Formula & Space group & Functional & Predicted band gap [eV] \\
\hline
Y$_{3}$Fe$_{3}$Co$_{3}$ReB$_{9}$ & Fmmm & ML-r²SCAN & 0.0 \\
Ca3Sc4Fe2O4 & C2/m & ML-r²SCAN & 0.0 \\